Estimates, from a fitted model

Columns: ML-estimated enthalpy of formation [eV/atom]; ML-estimated atomic volume [Å³/atom]; ML-estimated Debye θ [K]; ML-estimated melting point [K]; ML-estimated modulus of elasticity [GPa]
NiSi4Y (No. 63) is -0.56 16.11 530 1483 190
BrIRb is -1.31 42.1 110 559 13
Na2Si2O4 is -2.73 12.91 510 1196 90
Hg3MoN3 (No. 176) is 0.17 17.07 190 994 72
BrCo is -0.48 21.9 170 899 31
Li8O6Ti is -2.39 8.70 780 1392 170
La0.005Ca0.995O is -3.30 13.92 650 3064 190
FMo is -1.10 14.98 270 1066 73